Surrogate-model predictions

monoclinic Ga2O3, Sr on Ga's site next to interstitial Ga | ML-HSE06 | pair binding energy for a Fermi level at the conduction band's bottom: 0.74 eV
monoclinic HfO2, V_Hf-V_Hf complex | ML-HSE06 (remark: shallow levels aren't counted) | E(-2/-3) − E_VBM: 2.19 eV
sapphire (Al2O3), Fe on Al's site next to interstitial Cu | estimated HSE06 (remark: shallow levels aren't counted) | energy of the +1/0 transition above the valence band top: 3.68 eV
bixbyite In2O3, O vacancy and the Nb-on-In substitution on neighbouring sites | ML-predicted HSE06 | binding energy in the neutral charge state: -0.31 eV
argutite (GeO2), Y_Ge-Zr_Ge complex | estimated HSE06 (remark: shallow levels aren't counted) | transition level above valence band (0/-1): 0.69 eV
monoclinic ZrO2 in P21/c, Cr_i-F_i pair | surrogate HSE06 | energy released by the reaction Cr_i(+3) + F_i(0) → Cr_i–F_i(+3): 0.34 eV
SiC in F-43m, P interstitial in the +3 charge state, 3C | ML-predicted r2SCAN | energy barrier for diffusion (excluding formation): 2.43 eV
HfZrO4 in Pc, complex of lanthanum on the hafnium site and a manganese atom occupying a hafnium site, an ordered alloy | ML-estimated HSE06 | fixed-charge binding energy for La_Hf(-1) + Mn_Hf(-2) → La_Hf–Mn_Hf(-3): -0.14 eV
α-quartz SiO2, V_O-Na_i pair | ML-HSE06 | binding energy (positive if they attract) (v_O(0) + Na_i(+1) → v_O–Na_i(+1)): -0.02 eV